Machine-learning estimates (not simulated directly)

InGaF₆ (R3̄); ML-HSE06 with spin-orbit coupling where it matters; electron band mass 0.51 m_0
AgMnSe₂ (P3̄m1), neutral selenium-site vacancy (VSe), Se-rich conditions; ML-r2SCAN+rVV10; E_f 1.52 eV
Tc4Ge (P-1); ML-DFT-r2SCAN; bare plasma frequency ω_pl 3.42 eV
TaC(100)/ML MoSi₂N₄ contact; ML-r2SCAN+rVV10 with HSE06 band edges (remark: this method failed a lab check); φ_Bn 0.01 eV
Ba₂NF(101̄4) [R3̄m]/CaCd₂As₂(101̄1) [P3̄m1] heterojunction; ML-r2SCAN+rVV10 with HSE06 band edges; barrier height for holes going from the film to the substrate -0.81 eV
Tl2PdAs2Se5 (C2/c); ML-r2SCAN+rVV10; hole effective mass 0.80 m_0
Lu2Si2S7 (P41212), Lu migration by the vacancy mechanism, charge: 3, path: the easiest; ML-r2SCAN on a learned potential's paths; migration barrier E_m 1.42 eV
amorphous Ga₁₁Ge₁₁As₁₇Se₆₁ (at.%); ML-DFT-HSE06 (remark: a learned potential made the glass); estimated E_g excluding tail states 2.21 eV
Sc3MnN5 (I4/mcm); ML-DFT-HSE06; estimated energy gap 0.00 eV
Cs₄Mg₃F₁₀ (Cmce); ML-DFT-r2SCAN; hole effective mass 19.2 m_0
Ni alloyed with Ru (T = 400 K); ML-DFT-r2SCAN; grain-boundary segregation free energy ΔG_seg -0.23 eV
Si₀.₄₆₈₇₅Ge₀.₅₃₁₂₅/Si₀.₁₂₅Ge₀.₈₇₅ heterostructure, pseudomorphic on InP(110); ML-HSE06 + SOC (remark: this method failed a lab check); barrier height for electrons going from the first layer to the second layer -0.01 eV
(001) YCuSbO surface (P4/nmm); ML-DFT-r2SCAN; WF 5.15 eV
GeNbW₂B₄ (Pmm2); ML-DFT-r2SCAN; ΔH_f -0.37 eV atom⁻¹
amorphous Si63Zr22Co15 oxide; ML-r2SCAN+rVV10 (remark: a learned potential made the glass); elastic modulus 71 GPa
Hf₀.₉Si₀.₁O₂–GaN interface; ML-r2SCAN with hybrid band edges (remark: a learned potential made the glass; this method failed a lab check); conduction band offset (CBO, the insulator relative to the semiconductor) 2.10 eV